Machine-learning estimates, not calculations

[ML-estimated r²SCAN+rVV10] hexagonal WN(10-10) grown on Heusler Co2MnSn(110): interface separation energy = 2.42 J m-2
[ML-estimated r²SCAN+rVV10] orthorhombic NiSi(011) grown on cubic Mo3Ge(100): interface separation energy = 4.11 J m-2
[ML-estimated r²SCAN+rVV10] I4/m Nb5Te4(100) on P4/nmm TaMoN(001): interface separation energy = 0.61 J m-2
[ML-estimated r²SCAN+rVV10] trigonal Ag2F(01-11) grown on cubic FeSi(110) (remark: this method failed a lab check: work of separation): interface separation energy = 1.92 J m-2
[ML-estimated r²SCAN+rVV10] I-42m Ag2ZnSnS4(001) on R-3m CaCN2(01-12): interface separation energy = 0.54 J m-2
[ML-estimated r²SCAN+rVV10] half-Heusler LiZnN(110) grown on monoclinic InTaO4(010): interface separation energy = 1.44 J m-2
[ML-estimated r²SCAN+rVV10] tetragonal MoSi2(110) grown on bcc Nb(110): interface separation energy = 4.69 J m-2
[ML-estimated r²SCAN+rVV10] cubic YSe(100) grown on monoclinic HfSe3(001) (remark: this method failed a lab check: work of separation): interface separation energy = 1.47 J m-2
[ML-estimated r²SCAN+rVV10] cubic ZrRu(111) grown on hexagonal Hf5Si3(0001): interface separation energy = 5.41 J m-2
[ML-estimated r²SCAN+rVV10] C15 ScNi2(111) grown on tetragonal YB4(110): interface separation energy = 4.1 J m-2
[ML-estimated r²SCAN+rVV10] bcc Mo(100) grown on cubic Pd3Sn(100): interface separation energy = 4.28 J m-2
[ML-estimated r²SCAN+rVV10] Fm-3m Al(111) on Pm-3m ScF3(110) (remark: this method failed a lab check: work of separation): interface separation energy = 0.33 J m-2
[ML-estimated r²SCAN+rVV10] bcc Mo(111) grown on orthorhombic LaRh(010): interface separation energy = 2.74 J m-2
[ML-estimated r²SCAN+rVV10] Ba(110) on YB2(10−11) (aluminium diboride structure) (remark: this method has passed no lab check, and failed one on pairs that react): work of interfacial separation per unit area = 1.41 J m-2
[ML-estimated r²SCAN+rVV10] Fm-3m Co2MnSn(110) on Cmcm NaAlF4(010) (remark: this method failed a lab check: work of separation): interface separation energy = 0.31 J m-2
[ML-estimated r²SCAN+rVV10] cubic TiW(110) [bcc (110)] grown on cubic VH2(110): interface separation energy = 3.8 J m-2